Estimated by a model fitted to DFT

estimated r²SCAN+rVV10 run on I4/mcm Ni2B(211) on Pnma Sn2S3(001) (remark: this method failed a lab check: work of separation) finished: work of separation = 1.34 J/m²
estimated r²SCAN+rVV10 run on cubic ScS(100)/cubic NdZn(100) interface finished: work of separation = 1.7 J/m²
estimated r²SCAN+rVV10 run on cubic Cu(100)/hexagonal Nb3Te4(10-10) interface finished: work of separation = 1.6 J/m²
estimated r²SCAN+rVV10 run on orthorhombic AuSn4(001)/cubic Au(100) interface finished: work of separation = 1.75 J/m²
estimated r²SCAN+rVV10 run on hexagonal Re(0001)/hexagonal YSi2(10-10) interface finished: work of separation = 3.7 J/m²
estimated r²SCAN+rVV10 run on orthorhombic FeAl6(100)/tetragonal TiH2(112) interface finished: work of separation = 1.98 J/m²
estimated r²SCAN+rVV10 run on orthorhombic V3B4(001)/cubic SrF2(111) interface (remark: this method failed a lab check: work of separation) finished: work of separation = 0.8 J/m²
estimated r²SCAN+rVV10 run on Fm-3m GeTe(100) on I-42d MgGeAs2(001) finished: work of separation = 0.83 J/m²
estimated r²SCAN+rVV10 run on P6/mmm ZrB2(10-11) on I4/mmm Ca4Sb2O(001) (remark: this method failed a lab check: work of separation) finished: work of separation = 1.67 J/m²
estimated r²SCAN+rVV10 run on Hf(0001)/SrVO3(110) (cubic perovskite structure) interface (remark: this method has passed no lab check, and failed one on pairs that react) finished: work of separation = 3.21 J/m²
estimated r²SCAN+rVV10 run on orthorhombic Au2O3(100)/rhombohedral Ca2AsI(0001) interface finished: work of separation = 0.35 J/m²
estimated r²SCAN+rVV10 run on cubic Pd(111)/tetragonal Pt3Ge(211) interface finished: work of separation = 3.43 J/m²